These calculated values have been blurred a little, so none is exact

ferroelectric orthorhombic HfO2, hydrogen–zirconium complex (H_i–Zr_Hf) by approximate HSE06 -> transition level above valence band (+1/-1) 3.81 eV